These calculated values have been blurred a little, so none is exact

Compound, Symmetry, Case, Theory, Remark, Result
rhombohedral lanthanum aluminate, -, (V_Al + Mg_Al) complex, approximate HSE06, the host may rearrange around Mg_Al–v_Al(0); the host may rearrange around v_Al(+1), pairing energy (energy released on pairing) for Mg_Al[−1] + V_Al[+1] ⇌ (Mg_Al–V_Al)[0] 0.92 eV
zircon (ZrSiO4), -, (Y_Zr + F_O) complex, approximate HSE06, -, pairing energy (energy released on pairing) for neutral pair from neutral constituents 5.87 eV
4H-silicon carbide, No. 186, (Ge_Si + Al_Si) complex, approximate HSE06, -, pairing energy (energy released on pairing) for neutral pair from neutral constituents 0.08 eV
hexagonal gallium nitride, -, (V_N + Fe_Ga) complex, approximate HSE06, -, pairing energy (energy released on pairing) for Fe_Ga[−1] + V_N[+1] ⇌ (Fe_Ga–V_N)[0] 1.05 eV